# Predictions of a model fitted to DFT for materials that may not exist

We ran ML-r2SCAN+rVV10 on SnMgCaCs₂Te₆ (Fdd2) and found that its estimated smallest valence-to-conduction band separation at the same k-point is 1.15 eV. When LiHfO₅P (Pnma) is calculated with ML-r2SCAN meta-GGA, the h⁺ polaron eff. mass is 9.3 m0. When ZnSnSb2 (P-4m2) is calculated with ML-r2SCAN+rVV10, the imaginary part of the interband dielectric function at 1.25 eV is 10.3. When the (100) surface of Ba2BiGeS5 (Cmc21) is calculated with ML-r2SCAN+rVV10, the direction-averaged surface stress (tensile positive) is 0.26 N/m. When Fe₄CeP₁₂ (Im-3) (calculated at 300 K) is calculated with ML-r2SCAN meta-GGA, the Wigner coherence term as a percentage of total κL is 2.2. We ran ML-r2SCAN+rVV10 on amorphous Si62Y33B5 oxynitride with 35% N (remark: a learned potential made the glass) and found that its mean bond length is 1.969 angstrom. We ran ML-r2SCAN meta-GGA on AuIrYSi₂ (P4/nmm) and found that its imaginary part of the interband dielectric function at 2 eV is 11.4. When Sn₂Ag₂CaCl₈ (Pnn2) is calculated with ML-r2SCAN+rVV10 shifted to the HSE06 gap, the photon energy at which the direct absorption coefficient reaches 10 μm⁻¹ is 4.10 eV. When KHS₄O₄F₂ (Pbcm) is calculated with ML-r2SCAN+rVV10 shifted to the HSE06 gap, the photon energy at which the direct absorption coefficient reaches 10 μm⁻¹ is 4.96 eV. We ran ML-r2SCAN meta-GGA on Mg₂PO₄Cl (Pbcm) and found that its Poisson ratio (ν) is 0.256. When Bi₃PdCoGaSr (Pnma) is calculated with ML-r2SCAN meta-GGA, the cohesive energy of the solid is 3.20 eV per atom. When ThGeC₂ (I-42d) is calculated with ML-r2SCAN meta-GGA, the modulus of elasticity in tension is 179 GPa. We ran ML-r2SCAN meta-GGA on Co₁₅Si (Pm-3m) and found that its visible light transmission (VLT) through a 10 nm film is 22.3 %. We ran ML-r2SCAN+rVV10 on C₆H₄O₂NI (P2) (calculated at 300 K) and found that its ρc_v is 1.57 MJ/(m³ K). We ran ML-r2SCAN meta-GGA on MnLa₂LiSe₅ (Cmc2₁) and found that its linear pressure coefficient of Eg is 0 meV/GPa. We ran ML-r2SCAN meta-GGA on neutral v(Se) in SnY₂Se₄ (R-3m) and found that its ΔM_tot per vacancy is 0.000 Bohr magnetons. When ZnSiSb₂ (I-42d) is calculated with ML-r2SCAN+rVV10, the vibrational free energy at 200 K is 6.1 meV/atom. We ran ML-r2SCAN with HSE06 band edges on the Hf/AlGaN₂ (000-1) interface (remark: this method failed a lab check) and found that its p-type SBH is 3.13 eV. When MoNb₃Se₂S₆ (Imm2) is calculated with ML-r2SCAN meta-GGA, the D(EF) is 0.324 per eV per atom. When Ag₂ZrY₂KF₁₃ (Cc) is calculated with ML-r2SCAN shifted to the HSE06 gap, the real refractive index (589 nm) is 1.56. When PbCo₈Mn₂F₂₆ (R-3) is calculated with ML-r2SCAN+U, the magnetic transition temperature (MFA) is 115 K. We ran ML-r2SCAN+U on FeMn₂ZrYO₁₀ (P-1) and found that its Weiss temperature θW is 0 K. When Pt₂Si (101) grown on Ti (10-11) is calculated with ML-r2SCAN+rVV10, the contact potential difference (CPD) is 1.06 eV. We ran ML-r2SCAN meta-GGA on Au7GaAl2 (I4/mmm) and found that its D(EF) is 0.292 per eV per atom.